A fitted model's guesses

We ran ML-DD-RSH-CAM on a Sb-site vacancy in Ba$_{4}$O$_{12}$Sb$_{2}$Te (space group R3m) (remark: further charges may be stable) and found that its (0/1+) defect level above the top of the valence band is 1.89 eV.